Learned estimates of DFT results for real and hypothetical materials (not calculations).

Task: estimate the ML-r2SCAN result for La2AuGa [Amm2].
Answer: plasma frequency 2.76 eV

Q: What does ML-r2SCAN give for La2CuGa3 [Pmm2]?
A: The plasma frequency is 3.09 eV.

Q: What does ML-r2SCAN give for Y2InP [Cmcm]?
A: The plasma frequency is 2.91 eV.

Task: estimate the ML-r2SCAN result for Hf4BiC2Sb [P-6m2].
Answer: plasma frequency 4.98 eV

Task: estimate the ML-r2SCAN result for Pt3Si2 [P21/m].
Answer: plasma frequency 4.39 eV

Q: What does ML-r2SCAN give for Pt2Cu5 [C2/c]?
A: The plasma frequency is 5.03 eV.

Task: estimate the ML-r2SCAN result for BaSrAl2NiGe8 [R3m].
Answer: plasma frequency 2.44 eV

Q: What does ML-r²SCAN+rVV10 give for Ni2Ta9Se6 [P312]?
A: The plasma frequency is 1.52 eV.